Estimated by a model fitted to DFT

P6_3/mmc Hf3Al3C5(0001) on Pm-3m YbHg(111) by ML-predicted r²SCAN+rVV10 -> work of separation (WoS) 2.26 J/m^2
Cmcm HfGe2(021) on Fm-3m K2Se(110) by ML-predicted r²SCAN+rVV10 (remark: this method failed a lab check: work of separation) -> work of separation (WoS) 0.57 J/m^2
I4/mcm Ta2B(001) on P21/m ZrTe3(10-1) by ML-predicted r²SCAN+rVV10 -> work of separation (WoS) 2.64 J/m^2
Pm-3m Mg3NF3(100) on Pm-3m RbAu(110) by ML-predicted r²SCAN+rVV10 -> work of separation (WoS) 0.45 J/m^2